At the ML-DFT-r2SCAN level, GaTaSc (P4/nmm, No. 129) shows a plasma frequency of 3.7 eV.